Q: What does ML-r2SCAN meta-GGA give for trigonal calcium vanadium oxide Ca4V2O9 (P-3c1)?
A: The incompressibility is 118 GPa.

Task: estimate the ML-r2SCAN meta-GGA result for Ir2Si in contact with c-BN(001).
Answer: interfacial energy 3.83 J m-2

Q: What does ML-r2SCAN meta-GGA give for Co3InSn5 (C2/m)?
A: The shear modulus is 38.8 GPa.

Q: What does ML-r2SCAN meta-GGA give for largely disordered Pt3Sr in contact with a-ZrO2, interfacial oxygen 4.5 nm⁻² (remark: a learned potential made the glass; this method failed a lab check)?
A: The eWF is 4.84 eV.

Task: estimate the ML-r2SCAN+rVV10 result for orthorhombic Ni2Ge(001) on top of NaCl-type HoAs(100) (remark: this method failed a lab check).
Answer: work of interfacial separation 2.14 J m-2

Q: What does ML-r2SCAN meta-GGA give for YO_x-inserted amorphous SiO2/HfO2 (remark: a learned potential made the glass; this method failed a lab check; the HfO2 is largely crystalline)?
A: The ΔVth is -0.389 V.

Q: What does ML-r2SCAN+rVV10 give for non-crystalline Zr22.5Ba16.3O61.2 (remark: a learned potential made the glass)?
A: The formation energy relative to the pure elements is -3.50 eV/atom.

Task: estimate the ML-r2SCAN+rVV10 with HSE06 band edges result for cubic GaSb(110) deposited on monoclinic As2Te3(001).
Answer: valence band offset of the film with respect to the substrate 0.38 eV